Task: estimate the ML-DFT-PBEsol result for the (0001) surface of NaTi3CuAu3Si4 (space group P63/mmc, #194).
Answer: γ_surf 0.77 J/m²

Task: estimate the ML-DFT-r2SCAN result for the (101) surface of molybdic anhydride (space group I-42d, #122).
Answer: γ_surf 0.36 J/m²

Q: What does ML-DFT-PBEsol give for the (312) surface of Ti6PtTe (space group Pm-3, #200)?
A: The γ_surf is 1.99 J/m².

Task: estimate the ML-DFT-r2SCAN result for the (113) surface of V4ZnFe3 (space group P-4m2, #115).
Answer: γ_surf 2.45 J/m²